Machine-learning estimates, not calculations

crystal  space group  case  method  result
monoclinic HfO2  P21/c  Ca on Hf's site next to Se on O's site  ML-predicted HSE06  E_bind ((Ca_Hf-Se_O)⁰ from Ca_Hf⁻² + Se_O⁺², positive if bound) 1.7 eV
zincblende gallium phosphide  F-43m, cubic  complex formed by indium at the gallium position and molybdenum at the gallium position (In_Ga–Mo_Ga)  estimated HSE06  E_bind (neutral defects, positive if bound) 0.08 eV
monoclinic zirconia  -  complex formed by arsenic at the oxygen position and titanium at the zirconium position (As_O–Ti_Zr)  ML-predicted HSE06  E_bind ((As_O-Ti_Zr)⁺⁷ from As_O⁺⁷ + Ti_Zr⁰, positive if bound) 1.12 eV
monoclinic gallium oxide  -  complex formed by magnesium at the gallium position and copper at an interstitial site (Mg_Ga–Cu_i)  ML-estimated HSE06  E_bind ((Mg_Ga-Cu_i)⁰ from Mg_Ga⁻¹ + Cu_i⁺¹, positive if bound) 0.67 eV
diamond cubic silicon  Fd-3m, cubic  complex formed by a substitutional hydrogen atom and vanadium at an interstitial site  ML-estimated HSE06  E_bind ((H_Si-vanadium_i)⁺¹ from H_Si⁻¹ + vanadium_i⁺², positive if bound) 1.72 eV
α-quartz germanium dioxide  P3_121, trigonal  complex formed by aluminum at the germanium position and zirconium at the germanium position (Al_Ge–Zr_Ge)  ML-predicted HSE06  E_bind ((Al_Ge-Zr_Ge)⁻¹ from Al_Ge⁻¹ + Zr_Ge⁰, positive if bound) -0.04 eV
α-quartz silica  P3_221, trigonal  complex formed by arsenic at the oxygen position and germanium at the silicon position (As_O–Ge_Si)  ML-predicted HSE06  E_bind ((As_O-Ge_Si)⁺³ from As_O⁺³ + Ge_Si⁰, positive if bound) 1.88 eV
wurtzite ZnO  P63mc  Sn on Zn's site next to interstitial Cr  ML-predicted HSE06  E_bind ((Sn_Zn-Cr_i)⁰ from Sn_Zn⁺¹ + Cr_i⁰ + e⁻, positive if bound) 0.65 eV